Approximate values from a learned model for real and hypothetical materials:

When a N-on-Pb antisite defect in orthorhombic ZnPbN2 (Pna21) is calculated with ML-r²SCAN with HSE06 band edges (remark: further charges may be stable), the transition level ε(0/−) measured from the VBM is 0.84 eV.